Q: What does ML-r²SCAN give for orthorhombic Au5AgPd3 in Amm2?
A: The shear modulus is 35.6 GPa.

Task: estimate the ML-r²SCAN result for MnFeSn2Ir2N2 in F-43m.
Answer: plasma frequency 2.76 eV

Task: estimate the ML-r²SCAN result for a neutral Zr vacancy (V_{Zr}) in orthorhombic FeNiZr in Cmcm (Zr-rich growth conditions).
Answer: formation energy 3.29 eV

Q: What does an ML model of the study of adsorption in HSE06 (starting from r²SCAN's structures) give for a (113)-oriented surface of tetragonal Y3La2Ge4 in P-4m2?
A: The adsorption energy of H by HSE06 is -1.06 eV.

Task: estimate the ML-r²SCAN+U result for Am2ZnMnO6 in R3 (remark: without LO-TO splitting).
Answer: highest zone-center phonon frequency 610 cm-1

Task: estimate the ML-r²SCAN+D4 result for rhombohedral MnMgTe2 in R-3m.
Answer: predicted band gap 0.78 eV

Q: What does ML-r²SCAN give for monoclinic Be3Ac4O9 in P2_1 (temp. 300 K)?
A: The isotopically pure lattice thermal conductivity is 1.26 W/(m K).

Q: What does ML-r²SCAN+rVV10 give for Cd(0001) on BaO-ended BaZrO3(001) (cubic perovskite structure) (remark: this method failed a lab check)?
A: The work of separation is 0.60 J/m².

Task: estimate the ML-r²SCAN+rVV10 with HSE06 band edges result for an orthorhombic bismuth indate (100)/cubic germanium(111) heterostructure.
Answer: valence offset (film less substrate) -2.51 eV

Q: What does ML-r²SCAN give for the (01-18) surface of La3Ga4Sb in R-3m?
A: The work function is 3.49 eV.

Task: estimate the ML-HSE06 with spin–orbit coupling result for Al0.125Ga0.875As0.6875Sb0.3125/Al0.25In0.75As grown on GaAs(001) (remark: this method failed a lab check).
Answer: electron barrier from the first layer into the second -0.41 eV

Task: estimate the ML-r²SCAN+rVV10 result for wurtz-stannite Cu2CdSiS4(010) grown on orthorhombic strontium zinc oxide (100), fit 2 (remark: this method failed a lab check).
Answer: work of separation 0.71 J/m²

Q: What does ML-HSE06 give for rhombohedral MgSe in R3m?
A: The predicted band gap is 3.63 eV.

Task: estimate the ML-r²SCAN result for the scandium monosilicide/AlGaAs2(110) interface.
Answer: interface energy -0.05 J/m²

Task: estimate the ML-r²SCAN result for monoclinic Sc2MgS4 in C2/m (remark: without LO-TO splitting).
Answer: highest zone-center phonon frequency 377 cm-1

Q: What does ML-r²SCAN+rVV10 with HSE06 band edges give for ML lead iodide supported on silver(100) (remark: this method failed a lab check)?
A: The electron barrier is -0.25 eV.